Estimates, from a fitted model

# ML-estimated bulk modulus B [GPa]
EuFe4Cu12 123
SrMg(SiO3)2 104
RhOCl 41.0
Ca(AlH4)2 30.3
cubic La5Ru3Tl2 [I213, no. 199] 67
triclinic Zn2CuV2O8 [P-1, no. 2] 99
Na0.99Fe0.08Ni0.92O2 115
Zr3Mg3C 86
KFeCuAs2O8 55
Sr3InMoN5 85
Cd4GaSiAgS8 53
InGa3Hg8Se14 39.2
Ta0.78W0.22B 317
K2WO3 52
Hf3NbFe8 183
SrGa 32.3